Formula; Symmetry; System; Method; Result
Ca2(SO3)F2; Pnma; at 300 K; ML-DFT-r2SCAN; median speed (heat carriers) 2.97 km/s
Cs2HgBr2F2; I4/mmm; -; ML-r2SCAN+rVV10; net magnetic moment 0.000 μB per atom
MnPaNaSeS3; P1; -; ML-DFT-r2SCAN; r2SCAN gap without the coupling 1.20 eV
EuInV2O8; P-3m1; -; ML-DFT-r2SCAN; estimated least direct gap slope with log volume -1.89 eV
Na3Mg2Hg4Br2Cl; Pm; -; ML-r2SCAN+rVV10; permittivity at 633 nm (ε1) 1.5
Ca14CoMnO16; P4/mmm; -; ML-DFT-r2SCAN; mean field temperature 136 K
Zn16Fe3Y4; P4/mmm; -; ML-DFT-r2SCAN; bulk over shear modulus 2.13
ordered MgSe0.5S0.5; R3m; -; ML-r2SCAN+rVV10 and r2SCAN; electron Frohlich coupling 0.78
TaSr3P3O; Pnma; at a temperature of 300 K; ML-r2SCAN+rVV10; frequency below which heat is carried (50%) 42.7 cm-1
Ag2CrMg8; C2/m; -; ML-DFT-r2SCAN; net magnetic moment 0.001 μB per atom
FeCa7Sr4O8F3; P4mm; -; ML-DFT-r2SCAN; size of the spin polarisation at Fermi level 34.6 %
cubic Mo3Si(111)/Ba4P2O(001) [I4/mmm] interface; -; -; ML-r2SCAN+rVV10; interface dipole 1.98 eV